# A fitted model's guesses for known or invented materials

Crystal  Space group  System  Functional  Remark  Ionization energy [eV]
CsHf2(PO4)3(01-12)  R-3c  -  ML-r2SCAN  -  7.18
C8H20BNaO4  P21212  (001) surface  ML-r2SCAN+rVV10  -  5.18
copper metaphosphate (CuP2O6)  P-1  (001) surface  ML-r2SCAN+U  -  8.41
SmMoBO6(100)  P2_1/c  -  ML-r2SCAN  4f levels left out  8.21
Hf7TeO16  C2  (100) surface  ML-r2SCAN  -  6.09
lanthanum platinum oxide La2PtO5  C2/m  (010) surface  ML-r2SCAN  -  4.03
barium cadmium iodide BaCdI4  Cmcm  (110) surface  ML-r2SCAN  -  6.71
Bi2SiS4  R-3m  (01-12) surface  ML-r2SCAN+rVV10  -  5.13
Na12Cu2Ag3P6Au(100)  C2/m  -  ML-r2SCAN  -  2.47
AgBiSe2  P-3m1  (0001) surface  ML-r2SCAN  -  5.14
AgLaTe2  R-3m  (10-11) surface  ML-r2SCAN+rVV10  -  5.21
CuZn(OH)4  C2/c  (101) surface  ML-r2SCAN+U+rVV10  -  5.50